Estimates, from a fitted model

Columns: ML-estimated elastic constant C12 [gigapascals]; ML-estimated bulk modulus [GPa]; ML-estimated thermal conductivity [W/(m K)]
HoLi4F7 is 37 63 2.43
Cd2K3CeF10 is 32 52 1.32
Cu2SnFe is 100 123 31.1
Ti0.9Ta0.1 [P6_3/mmc] is 90 108 11.7
Cs2GeI6 is 9 11.4 0.430
Y1.8In0.2O3 is 100 150 5.4
BNbW is 170 302 48.2
Ga1.03Pt2.97 is 200 240 17.9